Surrogate-model predictions

When the Zn(0001)–orthorhombic perovskite-structured LaInO3(100) interface is calculated with ML-r²SCAN+rVV10 (remark: this method failed a lab check: a work of adhesion's change between two substrates), the work of interfacial separation per unit area is 1.06 J/m^2. When Ca(001) on OsB2(110) (ruthenium diboride structure) is calculated with ML-r²SCAN+rVV10 (remark: this method has passed no lab check, and failed one on pairs that react), the work of interfacial separation per unit area is 2.53 J/m^2. When a tetragonal MoSi2(001)/hexagonal Hf(10-10) stack is calculated with ML-r²SCAN+rVV10, the interface separation energy is 4.26 J/m^2. We ran ML-r²SCAN+rVV10 on a cubic ZnSe(110)/cubic MgAl2O4(100) stack and found that its interface separation energy is 1.54 J/m^2. We ran ML-r²SCAN+rVV10 on a tetragonal V3B2(201)/full-Heusler Co2FeSi(110) stack and found that its interface separation energy is 5.38 J/m^2. We ran ML-r²SCAN+rVV10 on a NaCl-type ThP(100)/tetragonal SrTiN2(001) stack (remark: this method failed a lab check: work of separation) and found that its interface separation energy is 0.67 J/m^2. We ran ML-r²SCAN+rVV10 on a hexagonal Ti2AlC(0001)/cubic YPd3(100) stack and found that its interface separation energy is 4.64 J/m^2. We ran ML-r²SCAN+rVV10 on I4/mcm Pt3Ge(211) on P6/mmm SrPd5(0001) and found that its interface separation energy is 3.3 J/m^2. When Pnma BaCu2S2(001) on P63mc BeO(10-10) is calculated with ML-r²SCAN+rVV10, the interface separation energy is 0.88 J/m^2. We ran ML-r²SCAN+rVV10 on Cmcm Pd3S(111) on P4/mmm TaRu(110) and found that its interface separation energy is 4.28 J/m^2. We ran ML-r²SCAN+rVV10 on an orthorhombic LaRh(111)/cubic GeTe(110) stack (remark: this method failed a lab check: work of separation) and found that its interface separation energy is 1.62 J/m^2. When a cubic Cu3VS4(110)/tetragonal Ga2AsP(100) [zincblende (110)] stack is calculated with ML-r²SCAN+rVV10, the interface separation energy is 0.96 J/m^2. When a body-centered cubic V(110)/cubic PbSe(110) stack is calculated with ML-r²SCAN+rVV10 (remark: this method failed a lab check: work of separation), the interface separation energy is 2.4 J/m^2. We ran ML-r²SCAN+rVV10 on the Ce(001)–TiSi-terminated Mn5Si3-structured Ti5Si3(10−11) interface (remark: this method has passed no lab check, and failed one on pairs that react) and found that its work of interfacial separation per unit area is 2.91 J/m^2. When Pnma LaScO3(100) on P-4m2 AlGaAs2(100) [zincblende (110)] is calculated with ML-r²SCAN+rVV10, the interface separation energy is 1.92 J/m^2. We ran ML-r²SCAN+rVV10 on a rhombohedral KErTe2(10-14)/tetragonal SnO2(110) stack and found that its interface separation energy is 0.91 J/m^2. When a TiSi2(001) [Fddd]/rhombohedral La4Ti3O12(0001) stack is calculated with ML-r²SCAN+rVV10 (remark: this method failed a lab check: work of separation), the interface separation energy is 1.06 J/m^2. We ran ML-r²SCAN+rVV10 on Pnma PdSi(101) on Pmmn Cu3Ge(001) and found that its interface separation energy is 2.56 J/m^2. When an orthorhombic InGaN2(110) [wurtzite (10-10)]/cubic ThO2(111) stack is calculated with ML-r²SCAN+rVV10, the interface separation energy is 1.05 J/m^2. When an orthorhombic PbBr2(001)/rhombohedral RbYS2(0001) stack is calculated with ML-r²SCAN+rVV10, the interface separation energy is 0.22 J/m^2. When Pnma PtGe(011) on Cmcm NbB(111) is calculated with ML-r²SCAN+rVV10, the interface separation energy is 2.96 J/m^2. When a tetragonal WB(001)/cubic ZrRh3(100) stack is calculated with ML-r²SCAN+rVV10, the interface separation energy is 4.95 J/m^2. When the Ir(111)–Sr-terminated orthorhombic perovskite-structured SrHfO3(101) interface is calculated with ML-r²SCAN+rVV10 (remark: this method failed a lab check: a work of adhesion's change between two substrates), the work of interfacial separation per unit area is 1.09 J/m^2. We ran ML-r²SCAN+rVV10 on a rutile-type RuO2(100)/cubic BaMoO3(100) stack and found that its interface separation energy is 1.99 J/m^2.